Estimated by a model fitted to DFT

wurtzite AlN, nearest-neighbour configuration of one Ca atom in place of a host Al atom and substitutional Cl on the N site / ML-HSE06 / binding energy with the Fermi level at the conduction band's bottom: 0.46 eV
diamond, substitutional S on the C sublattice diffusing with a C vacancy, q = +1 / ML-predicted r2SCAN / migration energy: 7.69 eV
wurtzite BeO in P63mc, nearest-neighbor pair of interstitial Fe and As replacing an O atom / ML-estimated HSE06 (remark: shallow levels aren't counted) / transition level below conduction band (+5/+3): 9.14 eV
zinc-blende GaSb in F-43m, substitutional silicon on the antimony sublattice paired with a Zr_Ga substitution / ML-estimated HSE06 / complex binding energy with E_F at the valence band's top: 0.36 eV
diamond cubic Si in Fd-3m, Ag_Si-F_i pair / estimated HSE06 / fixed-charge binding energy (q = +1): 0.76 eV
diamond-cubic Ge in Fd-3m, nearest-neighbour pair of substitutional Br on the Ge site and the F interstitial / ML-HSE06 / binding energy (positive if they attract) (Br_Ge(+3) + F_i(-1) → Br_Ge–F_i(+2)): 1.47 eV
InP, Cr_int, q = 0, zinc-blende / ML-predicted HSE06 / rate-limiting migration barrier: 0.78 eV
tungstenite (WS2) in P63/mmc, Re_W-V_W complex / ML-estimated HSE06 / defect-pair binding energy for Re_W(+1) + v_W(-2) → Re_W–v_W(-1): 1.18 eV
3C-SiC in F-43m, Cl on C's site next to interstitial O / ML-HSE06 / binding energy (attraction positive) for Cl_C(+2) + O_i(0) → Cl_C–O_i(+2): 0.16 eV
rhombohedral LaAlO3, Be on Al's site next to interstitial Ni / ML-predicted HSE06 (remark: shallow levels aren't counted) / ε(+3/+2) − E_V: 0.85 eV
HfZrO4 in Pc, B_Zr-La_Hf complex, an ordered alloy / ML-HSE06 / stabilization energy of the pair in B_Zr(+1) + La_Hf(+1) → B_Zr–La_Hf(+2): 1.63 eV
SiO2, Te_O-V_O pair [-2], α-quartz / estimated r2SCAN / long-range migration barrier: 4.97 eV